Surrogate-model predictions

Crystal, Case, Functional, Binding energy E_b for P_{O}[−] + Va_{O}[2−] ⇌ (P_{O}-Va_{O})[3−] (> 0 is attractive) [eV]
monoclinic HfO2, P incorporated on the O sublattice complexed with a vacant O site, surrogate HSE06, 0.19